# Surrogate-model predictions

BiCaO3 [R-3, no. 148] by ML-r2SCAN meta-GGA → m_e* along c 1.3 m₀
Cd2F7NaRb2 [I4/mmm, no. 139] by ML-r2SCAN meta-GGA → m_e* along c 0.7 m₀